Estimates from a network trained on simulations for real and hypothetical materials

Q: What does ML-r2SCAN, quasi-harmonic to first order give for Zr3GaP (space group Cmcm)?
A: The average linear CTE at 300 K (r2SCAN) is 7.8 ppm/K.

Q: What does ML-r2SCAN give for a (1 1 2)-oriented BaZnGa3 surface (space group I-4m2)?
A: The work function is 3.43 eV.

Q: What does ML-HSE06 with spin-orbit coupling where it matters, averaged at 300 K, over all directions give for CaMgS2 (space group P-3m1)?
A: The average effective mass of holes with the HSE06 hybrid functional is 0.85 m0.

Task: estimate the ML-r2SCAN+rVV10 with HSE06 band edges result for MgCu2-type ZrW2(110)/chalcopyrite-type ZnSnSb2(110) (remark: this method failed a lab check).
Answer: n-type barrier height 0.25 eV